crystal	symmetry	functional	predicted logarithmic volume derivative of the minimum direct bandgap [eV]
Hg2TeI2	#122	ML-r2SCAN+rVV10	0.44
Sn3MoF9	#9	ML-r2SCAN+U	1.38
LiInAgBS4	#28	ML-DFT (r2SCAN)	-3.03
Ca6ZrSe8	#225	ML-r2SCAN+rVV10	2.02
SrCd4Sn2O8	P3m1	ML-DFT (r2SCAN)	-1.53
Be7ZnCu16Ge8S32	#82	ML-DFT (r2SCAN)	-3.86
La2Sn4O11	#15	ML-DFT (r2SCAN)	-5.83
HfP4O12	#15	ML-DFT (r2SCAN)	-2.59